Rough figures, taken from calculations and perturbed at random

[approximate HSE06] C-type Y2O3, H_i-H_i complex: complex binding energy for total charge 0 = 0.46 eV
[approximate HSE06] wurtzite AlN, nearest-neighbour configuration of the Al vacancy and O on the N sublattice (remark: v_Al can rearrange into a lower defect): neutral binding energy = 5.32 eV
[approximate HSE06] wurtzite GaN (space group P63mc), Ca on the Ga sublattice and As at a site normally held by N on neighbouring sites (remark: As_N–Ca_Ga can rearrange into a lower defect): charge-conserving binding energy for As_N(+1) + Ca_Ga(+1) + h⁺ → As_N–Ca_Ga(+3) = 1.56 eV
[approximate HSE06] rutile TiO2 (space group P42/mnm), Nb on Ti's site next to a vacancy of Ti (remark: sensitive to the host's soft mode; the host may rearrange around Nb_Ti–v_Ti(0); the host may rearrange around v_Ti(0)): binding energy in the neutral charge state = 2.48 eV
[approximate HSE06] bulk 2H-MoS2, F occupying one S site directly beside one Cl atom in place of a host S atom: binding energy (positive if they attract) (between neutral defects) = -0.16 eV
[approximate HSE06] rutile GeO2 (space group P42/mnm), Al_Ge-V_O pair: stabilization energy of the pair in Al_Ge(-1) + v_O(+2) → Al_Ge–v_O(+1) = 0.72 eV
[approximate HSE06] diamond-cubic Ge, complex of bismuth replacing a germanium atom and interstitial hydrogen: pair binding energy for a Fermi level at the valence band's top = 0.21 eV
[approximate HSE06] beta-Ga2O3 (space group C2/m), Al on Ga's site next to a vacancy of Ga (remark: Al_Ga–v_Ga can rearrange into a lower defect; v_Ga can rearrange into a lower defect): binding energy with the Fermi level at the conduction band's bottom = 0.04 eV